Estimates from a network trained on simulations for materials that may not exist (not calculations)

ClO₈ScTlY (space group No. 65); ML-r²SCAN; electron effective mass m*: 0.53 mₑ
stillwellite-type AsBO₅Sr, neutral V_O center, oxygen chemical potential at its upper limit; ML-r²SCAN; defect formation enthalpy ΔHf: 2.19 eV
Ta5V2Ga5Ir3 (space group R3); ML-r2SCAN, quasi-harmonic to first order; r²SCAN orientation-averaged coefficient of linear thermal expansion at 300 K: 6.6 ppm/K
amorphous Al43Si37Bi20 oxide; ML-r2SCAN+rVV10 (remark: a learned potential made the glass); Young's modulus (Y): 81 GPa
CuAu (101)/α-MoB-structured WB (110); ML-r2SCAN+rVV10 (remark: this method failed a lab check); interfacial cleavage energy: 2.78 J/m^2
AlGaS₄Sr (space group No. 125), I_S center; ML-r2SCAN with HSE06 band edges (remark: further charges may be stable); (+1/0) charge transition level above the VBM: 3.12 eV
largely disordered Tl deposited on HfSiO₄, interfacial oxygen 4.5 nm⁻²; ML-r²SCAN (remark: a learned potential made the glass; this method failed a lab check); gate electrode EWF: 4.94 eV
Mn₃S₈V (space group No. 216); ML-r²SCAN; predicted Eg: 0.00 eV
PtCuAl2 (space group Fm-3m), (100) surface; ML-r²SCAN; surface energy: 1.52 J/m^2
HfLa on amorphous HfSiO4 with 7 O/nm² between them; ML-r²SCAN (remark: a learned potential made the glass); rigid work of separation: 2.36 J/m^2
Re(0001) on SrHfO3(001) (orthorhombic perovskite structure); ML-r2SCAN+rVV10 with HSE06 band edges; n-type SBH: 1.84 eV
junction between β-Al₁.₅In₀.₂₅Ga₀.₂₅O₃ and β-AlGa₀.₇₅In₀.₂₅O₃, (010) orientation, at the in-plane lattice constant of β-Al₀.₇₅Ga₁.₂₅O₃; an ML model of a dielectric-dependent hybrid+SOC (remark: this method failed a lab check); valence band discontinuity ΔEv (positive if higher in β-Al₁.₅In₀.₂₅Ga₀.₂₅O₃): -0.12 eV
δ-NbN (100)/La₂SiO₅ (101̄) interface, fit 2; ML-r2SCAN+rVV10 (remark: this method failed a lab check); work of separation (WoS): 1.10 J/m^2
Hf4Tl7Te19Mo7S (space group P21/m); ML-HSE06; predicted Eg: 0.04 eV
Ca₃Ga₈Pd₃ (space group No. 71); ML-r²SCAN; plasma frequency: 3.79 eV
KLaO₂ (101̄1) on AlGa₃N₄ (010) [wurtzite (11-20)]; ML-r2SCAN+rVV10 with HSE06 band edges; valence band discontinuity ΔEv (positive if higher in KLaO₂): -0.91 eV